Cs9Li3Sb2I6 (space group F-43m, no. 216), neutral I vacancy, I-rich regime
functional: ML-r2SCAN+rVV10
formation energy: 3.84 eV

K0.5Na0.5Ta0.5Sb0.5O3/Ba0.5Pb0.5SnO3 interface, coherently strained to (001)-oriented KSbO3
functional: an ML model of a dielectric-dependent hybrid with spin–orbit coupling
remark: this method failed a lab check
hole barrier from the first layer into the second: -0.68 eV

Ba3TiGaOs3N (0 0 1) surface (space group Pnna, no. 52)
functional: ML-r²SCAN
work function: 1.99 eV

BaGa2Zn (space group R-3m, no. 166)
functional: ML-r²SCAN
formation energy: -0.41 eV/atom

BaSiN2 (space group P2_1/c, no. 14)
functional: ML-r2SCAN, averaged at 300 K, over all directions
mean hole mass: 1.31 mₑ

In3Sb5O12 (space group I-43m, no. 217)
functional: ML-r²SCAN
hole mass: 5.5 m_e

Ga2Al5RuO12 (space group P-1), (010) surface
functional: an ML model of the study of adsorption in HSE06 (starting from r2SCAN+rVV10's structures)
adsorption energy of S by HSE06: 0.42 eV

CaFeB (space group P4/nmm, no. 129)
functional: ML-r2SCAN+rVV10
plasma frequency: 2.63 eV

GaAs0.125Sb0.875/Al0.375Ga0.625As0.9375Sb0.0625 interface, coherently strained to (110)-oriented In0.125Al0.875As
functional: ML-HSE06 with spin–orbit coupling
remark: this method failed a lab check
electron barrier from the first layer into the second: 0.14 eV

PbRu2O6 (space group P-31m, no. 162)
functional: ML-r²SCAN
static dielectric constant: 35.6

Pd3Pb/ZnS (110) Schottky junction
functional: ML-r²SCAN
interface energy: 0.98 J/m²

CuBO2 (space group I-42d)
functional: ML-r²SCAN
remark: without LO-TO splitting
highest zone-center phonon frequency: 940 cm-1

amorphous As42Ge21S37
functional: ML-r2SCAN+D3
remark: a learned potential made the glass
predicted gap without tail states: 1.61 eV

TiV2O7 (1 1 -1) surface (space group C2, no. 5), from the bulk band edges
functional: ML-r2SCAN+U
ionization energy: 8.98 eV

MgTe (10-10) (P6_3mc)/BaNiF6 (11-20) (R-3m) junction
functional: ML-r2SCAN+rVV10 with HSE06 band edges
valence offset (film less substrate): 3.15 eV

GaSb/GaAs0.6875Sb0.3125 on InP(001)
functional: ML-HSE06 with spin–orbit coupling
remark: this method failed a lab check
electron barrier from the first layer into the second: -0.55 eV

LaCo3Pt2 (30-31) surface (space group P6/mmm, no. 191)
functional: ML-RPBE
adsorption energy of H by RPBE: -0.54 eV

Ba8Sr8ThTi15O48 (space group Imm2)
functional: ML-r2SCAN and HSE06
static dielectric constant: 97

amorphous Al34Co30Fe36
functional: ML-r²SCAN
remark: a learned potential made the glass; the modulus is about 15% above a fully relaxed glass's
Young's modulus: 149 GPa

Pt2Sn13 (space group P-1, no. 2)
functional: ML-HSE06
predicted band gap: 0.00 eV

amorphous Ta2O5 on InSb
functional: ML-r2SCAN with hybrid band edges
remark: a learned potential made the glass; this method failed a lab check
electron barrier: 2.33 eV

ordered Nb2.5Ta0.5Bi (space group P4/mmm, no. 123)
functional: ML-r²SCAN
shear modulus: 62 GPa

Ba3PdNb2O9 (space group P-3m1, no. 164)
functional: ML-r²SCAN
remark: without LO-TO splitting
highest zone-center phonon frequency: 806 cm-1

Sr4Ga9Sn2AuO4 (space group I4/mmm, no. 139)
functional: ML-r²SCAN
predicted band gap: 0.00 eV